These calculated values have been blurred a little, so none is exact

In2O3 (Ia-3), diffusing Ca interstitials, q = +2, bixbyite
functional: approximate r2SCAN
energy barrier for diffusion (excluding formation) (in all three dimensions): 1.34 eV

SiGe, 0 state of Pd in interstitial configuration, ordered zinc-blende
functional: approximate r2SCAN
migration barrier (in all three dimensions): 0.34 eV

WC-type TaN, C_int
functional: approximate r2SCAN
migration barrier (in all three dimensions): 3.03 eV

fcc Au, Ti_Au bound to a nearest-neighbour Au vacancy
functional: approximate r2SCAN
diffusion barrier (in all three dimensions): 1.28 eV

GeO2, interstitial Pd with charge +2, α-quartz
functional: approximate HSE06
activation energy for migration (along [0 0 1]): 0.9 eV

ZnTe (F-43m), Mg migration by the vacancy mechanism, zinc-blende, on Zn's site, paired with a vacancy of Zn, charge -2
functional: approximate r2SCAN
kinetic barrier to long-range diffusion (in all three dimensions): 1.53 eV

HfO2 (P21/c), S(i)(-2), monoclinic
functional: approximate r2SCAN
remark: r2SCAN's barrier changed by +0.62 eV from the smaller supercell to the larger, so it may not be converged in the cell's size; The r2SCAN search in 240 sites also met a path whose top is at only about 1.2 eV
activation energy for migration (within the (1 0 0) plane): 1.59 eV

3C-SiC (#216), interstitial vanadium diffusion, net charge 0, unpaired electrons: 5
functional: approximate r²SCAN
remark: In r2SCAN, at the highest saddle, a mostly filled level lies 0.13 eV above the host's conduction edge, so with that method's gap the defect may not hold this charge there; If the spin changes on the way, to 3 unpaired electrons, the barrier in r2SCAN could be as low as 2.88 eV; If the spin changes on the way, to 3 unpaired electrons, the barrier in HSE06 could be as low as 2.90 eV; If the spin changes on the way, to 1 unpaired electrons, the barrier in r2SCAN in the smaller cell could be as low as 3.09 eV
migration barrier (in all three dimensions): 3.26 eV

YOF, Mg(i) in charge state +2, rhombohedral
functional: approximate HSE06
remark: The lowest form's or the saddle's largest moves, in the smaller cell and then in HSE06, add up to over 0.8 Å, so HSE06's value is less sure
long-range migration barrier (in all three dimensions): 3.36 eV

Cu2O (Pn-3m), Au migration by the interstitial mechanism, cuprite, charge -1
functional: approximate r2SCAN
remark: The lowest form's or the saddle's largest moves, in the smaller cell and then in HSE06, add up to over 0.8 Å, so HSE06's value is less sure
diffusion barrier (in all three dimensions): 0.63 eV

Ga2O3 (C2/m), Mg migration by the interstitial mechanism, β-phase, charge +2
functional: approximate r2SCAN
migration barrier (along [0 1 0]): 0.46 eV

ZnS (F-43m), Ag interstitial, q = +1, zinc-blende
functional: approximate r2SCAN
energy barrier for diffusion (excluding formation) (in all three dimensions): 0.69 eV

BN (F-43m), interstitial Li atoms [+1], zinc-blende
functional: approximate r2SCAN
migration barrier (in all three dimensions): 1.65 eV

AlAs, interstitial N atom [-1], zinc-blende
functional: approximate HSE06
diffusion barrier (in all three dimensions): 1.74 eV

CdTe (F-43m), interstitial Ni with charge 0, zinc-blende
functional: approximate r2SCAN
remark: The lowest form's or the saddle's largest moves, in the smaller cell and then in HSE06, add up to over 0.8 Å, so HSE06's value is less sure
hopping barrier for long-range diffusion (in all three dimensions): 0.08 eV

La2O3 (P-3m1), substitutional Ca on the La sublattice diffusing with a La vacancy in the -4 charge state, hexagonal
functional: approximate r2SCAN
remark: The guest and the vacancy have formal charges of one sign, so they may repel, and be kept together only by the definition
activation energy for migration (within the (0 0 1) plane): 1.3 eV

BeO (P63mc), S_O + V_O complex carrying total charge +2, wurtzite
functional: approximate r2SCAN
activation energy for migration (within the (0 0 1) plane): 2.95 eV

GaN (P63mc), Be hopping via vacancies, wurtzite, on Ga's site, paired with a vacancy of Ga, charge -4
functional: approximate r2SCAN
remark: The guest and the vacancy have formal charges of one sign, so they may repel, and be kept together only by the definition
kinetic barrier to long-range diffusion (within the (0 0 1) plane): 2.21 eV

SnO2 (P42/mnm), migration of interstitial F, rutile, charge +1
functional: approximate HSE06
diffusion barrier (along [1 1 0]): 1.77 eV

fcc Ir, mobile interstitial F
functional: approximate r2SCAN
hopping barrier for long-range diffusion (in all three dimensions): 0.95 eV

Al2O3 (C2/m), Pt migration by the interstitial mechanism, θ-phase, charge +2
functional: approximate r2SCAN
diffusion barrier (along [0 1 0]): 1.33 eV

HfSiO4 (I41/amd), As migration by the interstitial mechanism, zircon-type, charge +3
functional: approximate HSE06
long-range migration barrier (in all three dimensions): 1.94 eV

ZrO2, Y(Zr) diffusing via V(Zr) in charge state -5, tetragonal
functional: approximate r2SCAN
remark: r2SCAN's barrier changed by -0.88 eV from the smaller supercell to the larger, so it may not be converged in the cell's size; The guest and the vacancy have formal charges of one sign, so they may repel, and be kept together only by the definition; With this defect the whole of the smaller supercell can distort from the tetragonal structure, and fall in r2SCAN by 0.9 eV; The lowest form's or the saddle's largest moves, in the smaller cell and then in HSE06, add up to over 0.8 Å, so HSE06's value is less sure
migration barrier (within the (0 0 1) plane): 3.21 eV

AlN, La interstitial, q = +3, wurtzite
functional: approximate r2SCAN
remark: In r2SCAN a form with the displaced host atom further from the guest, or the host further rearranged, lies up to 1.0 eV below the lowest compact form
migration barrier (within the (0 0 1) plane): 1.23 eV